Surrogate-model predictions

ML-predicted r²SCAN+rVV10 run on Pnma PdGe(011) on Cmcm ScGe2(001) finished: ideal work of separation (W_sep) = 1.8 J m⁻²
ML-predicted r²SCAN+rVV10 run on Fm-3m Co2MnSi(111) on Pnma GeSe(100) (remark: this method failed a lab check: work of separation) finished: ideal work of separation (W_sep) = 2.4 J m⁻²